Machine-learning estimates, not calculations

Fm-3m NbN(100)/P6/mmm ThNi2(10-10)
functional: surrogate r²SCAN+rVV10
work of separation (WoS): 2.9 J m⁻²

I4_1/amd YSi2(001)/Pnma LaRhO3(001)
functional: surrogate r²SCAN+rVV10
remark: this method failed a lab check: work of separation
work of separation (WoS): 2.55 J m⁻²

scheelite-type PbWO4(101) with a Ca(001) overlayer
functional: surrogate r²SCAN+rVV10
remark: this method failed a lab check: a work of adhesion's change between two substrates
interfacial cleavage energy: 1.19 J m⁻²

P4/mbm Mo3B2(201)/Fm-3m LiCl(100)
functional: surrogate r²SCAN+rVV10
remark: this method failed a lab check: work of separation
work of separation (WoS): 0.58 J m⁻²

P-6m2 WN(0001) on Cmcm ScSi(111)
functional: surrogate r²SCAN+rVV10
work of separation (WoS): 4.53 J m⁻²

Pnma Pd3B(010) on Fm-3m Cu(111)
functional: surrogate r²SCAN+rVV10
work of separation (WoS): 2.8 J m⁻²

Im-3m V(110)/Cmc2_1 SrBi2Ta2O9(100)
functional: surrogate r²SCAN+rVV10
remark: this method failed a lab check: work of separation
work of separation (WoS): 4.55 J m⁻²

R-3c Fe2O3(10-11) on Fm-3m HoN(100)
functional: surrogate r²SCAN+rVV10
work of separation (WoS): 1.87 J m⁻²

P63/mcm Hf5Ge3(10-10) on Cmcm ZrSi2(010)
functional: surrogate r²SCAN+rVV10
work of separation (WoS): 4.33 J m⁻²

Fddd TiGe2(010) on Cmc21 Al4CO4(110)
functional: surrogate r²SCAN+rVV10
remark: this method failed a lab check: work of separation
work of separation (WoS): 0.97 J m⁻²

Fm-3m Ni(111) on I-42d CuAlTe2(001)
functional: surrogate r²SCAN+rVV10
remark: this method failed a lab check: work of separation
work of separation (WoS): 1.96 J m⁻²

Pm-3m RuAl(110)/P6/mmm FeSn(10-10)
functional: surrogate r²SCAN+rVV10
work of separation (WoS): 2.58 J m⁻²

Pnma Pt2Ge3(100)/P6_3/mmc Ti2InN(10-10)
functional: surrogate r²SCAN+rVV10
work of separation (WoS): 2.17 J m⁻²

Im-3m Nb(100)/Fm-3m Fe3Al(110)
functional: surrogate r²SCAN+rVV10
work of separation (WoS): 3.95 J m⁻²

Fm-3m La(110)/Pm-3n Mo3Si(100)
functional: surrogate r²SCAN+rVV10
work of separation (WoS): 3.09 J m⁻²

C2/m MgMoO4(110)/I4/mcm KInTe2(110)
functional: surrogate r²SCAN+rVV10
work of separation (WoS): 0.41 J m⁻²

Fm-3m BaSe(100)/Pbam Ca2SnO4(010)
functional: surrogate r²SCAN+rVV10
work of separation (WoS): 0.86 J m⁻²

Pm-3m BaSnO3(100)/P-4m2 AlGaAs2(100) [zincblende (110)]
functional: surrogate r²SCAN+rVV10
work of separation (WoS): 1.65 J m⁻²

P63/mmc Er(0001) on Pn-3m SiC2N4(111)
functional: surrogate r²SCAN+rVV10
remark: this method failed a lab check: work of separation
work of separation (WoS): 2.26 J m⁻²

Cmcm NiB(010)/P-6m2 LiPd(10-10)
functional: surrogate r²SCAN+rVV10
work of separation (WoS): 2.98 J m⁻²

P42/nmc Nb4O5(100) on I-42d CuGaTe2(110)
functional: surrogate r²SCAN+rVV10
remark: this method failed a lab check: work of separation
work of separation (WoS): 1.81 J m⁻²

R-3m Sb(01-15)/Cmcm TaB(001)
functional: surrogate r²SCAN+rVV10
work of separation (WoS): 2.23 J m⁻²

F-43m BeTe(110) on F-43m LiZnN(110)
functional: surrogate r²SCAN+rVV10
work of separation (WoS): 0.93 J m⁻²

Pm-3n Nb3Sn(111) on I4/mmm Tb2O2Te(101)
functional: surrogate r²SCAN+rVV10
remark: this method failed a lab check: work of separation
work of separation (WoS): 1.91 J m⁻²